Approximate values from a learned model for real and hypothetical materials (not simulated directly)

ML-HSE06, of the electrons alone, at long wavelengths run on Ag1 Li3 O12 Ta2 V2 (Pn-3) finished: real part of the refractive index = 2.25
ML-DFT-HSE06 run on As2 Ge2 S7 (P21/c) finished: real part of the refractive index = 2.25
ML-DFT-r2SCAN run on KRb2MgZrScF12 (R3) finished: real part of the refractive index = 1.439
ML-DFT-HSE06 run on Cu1 Mo1 O4 (Cmcm) finished: real part of the refractive index = 2.00
ML-DFT-HSE06 run on Bi1 In1 Mn3 O14 V1 (I-4) finished: real part of the refractive index = 2.40
ML-DFT-HSE06 run on H3 In2 O9 P3 (P63/m) finished: real part of the refractive index = 1.586
ML-DFT-HSE06 run on O3 Pr1 Y1 (Pnma) finished: real part of the refractive index = 2.00
ML-DFT-HSE06 run on Gd3FeO6 (Cmc21) finished: real part of the refractive index = 2.02
ML-r2SCANh, of the electrons alone, at long wavelengths run on Al2 Te5 (P21212) finished: real part of the refractive index = 3.15
ML-r2SCAN and HSE06 run on Au4 Bi7 O18 Y1 (P1) finished: real part of the refractive index = 2.38
ML-r2SCAN+U and HSE06 run on ZnCu2WO6 (R3) finished: real part of the refractive index = 2.24
ML-DFT-r2SCAN run on Ca1 Ge2 O7 Zr1 (C2) finished: real part of the refractive index = 1.84
ML-r2SCAN+U and HSE06 run on Mn7 O4 S28 Sr9 Ta3 (P-1) finished: real part of the refractive index = 2.53
ML-DFT-HSE06 run on O5 Ti1 Zn2 (Imm2) finished: real part of the refractive index = 1.82
ML-DFT-r2SCAN run on Ca1 O6 Sr1 Ti2 (Amm2) finished: real part of the refractive index = 2.22
ML-DFT-HSE06 run on Ag1 Ba1 Sc1 Se3 (P21/m) finished: real part of the refractive index = 2.61
ML-DFT-HSE06 run on Ga1 P1 S1 Zn1 (Pc) finished: real part of the refractive index = 2.62
ML-DFT-HSE06 run on C9 Ge7 Sr1 (P4/nmm) finished: real part of the refractive index = 2.74
ML-DFT-HSE06 run on GaFe2Bi6Sb3O21 (Imma) finished: real part of the refractive index = 2.32
ML-HSE06, on the structure from r2SCAN+U, of the electrons alone, at long wavelengths run on La2 O4 Zn1 (Cmce) finished: real part of the refractive index = 2.09
ML-DFT-HSE06 run on F7 K3 Mn2 (C2) finished: real part of the refractive index = 1.440
ML-HSE06, of the electrons alone, at long wavelengths run on Ir1 O6 Ti2 (Pbcn) finished: real part of the refractive index = 2.78
ML-HSE06, on the structure from r2SCAN+U, of the electrons alone, at long wavelengths run on Al1 O3 V1 (Pnma) finished: real part of the refractive index = 2.10
ML-DFT-r2SCAN run on Ag2 Ge1 Pb1 S1 Se3 (P63mc) finished: real part of the refractive index = 3.05